Surrogate-model predictions

ZrO2 (P42/nmc), Ga interstitial in charge state +1, tetragonal; surrogate r2SCAN; hopping barrier for long-range diffusion 1.57 eV
SiC (P63mc), migration of interstitial Mg, 4H, charge +2; ML-predicted HSE06; migration energy 2.48 eV